Estimated by a model fitted to DFT

We ran ML-r2SCAN+rVV10 on ZrC(100) on V$_{5}$Si$_{3}$(100) and found that its work of interfacial separation is 4.71 J/m^2.

When Fm-3m Rh(111) on Fm-3m PbF2(111) is calculated with ML-r2SCAN+rVV10 (remark: this method failed a lab check: work of separation), the work of interfacial separation is 0.82 J/m^2.

When Mo$_{2}$N(001) on BaSnO$_{3}$(110) is calculated with ML-r2SCAN+rVV10 (remark: this method failed a lab check: work of separation), the work of interfacial separation is 2.48 J/m^2.

When Cmcm Ta3N5(110) on Cmc21 Bi2SiO5(100) is calculated with ML-r2SCAN+rVV10, the work of interfacial separation is 1.72 J/m^2.